Machine-learning estimates, not calculations

{"compound": "Na (110)/ZrOS (110) interface", "method": "ML-estimated r²SCAN+rVV10", "remark": "this method failed a lab check: work of separation", "W_sep [J m-2]": 1.03}
{"compound": "ScGe (010)/CuS (0001) interface", "method": "ML-estimated r²SCAN+rVV10", "W_sep [J m-2]": 2.17}
{"compound": "FeRh (111)/BaTe (100) interface", "method": "ML-estimated r²SCAN+rVV10", "remark": "this method failed a lab check: work of separation", "W_sep [J m-2]": 1.41}
{"compound": "Cmcm Pd3Te2(010) on Fd-3m LaPt2(110)", "method": "ML-estimated r²SCAN+rVV10", "W_sep [J m-2]": 2.36}